Estimates, from a fitted model

# ML-estimated α_L [10⁻⁶/K]; ML-estimated volume per atom [Å³/atom]
CsCuSe2, 25.5 31.1
CsWCl7, 34.9 28.5